Output of a DFT surrogate for known or invented materials (not first-principles results)

With ML-HSE06, we obtain for Hf7FeF12 (space group R-3, no. 148) an estimated VBM–CBM gap of 0.77 eV.

With ML-HSE06, we obtain for SmBiF6 (space group Amm2) (remark: 4f levels left out) an estimated VBM–CBM gap of 6.49 eV.

Calculations on KPuSe4 (space group P4/nbm) with ML-HSE06 yield an estimated VBM–CBM gap of 1.46 eV.

Calculations on Li2Eu3Br8 (space group P21212, no. 18) with ML-HSE06 yield an estimated VBM–CBM gap of 3.51 eV.

With ML-HSE06, we obtain for K3Ca2PaS6 (space group C2/m, no. 12) an estimated VBM–CBM gap of 3.45 eV.

With ML-HSE06, we obtain for SrGa2As2 (space group P21/c, no. 14) an estimated VBM–CBM gap of 1.64 eV.

Calculations on GaTiSbO6 (space group P42nm, no. 102) with ML-HSE06 yield an estimated VBM–CBM gap of 3.44 eV.

With ML-HSE06, we obtain for CsCaGaF6 (space group Imma, no. 74) an estimated VBM–CBM gap of 8.18 eV.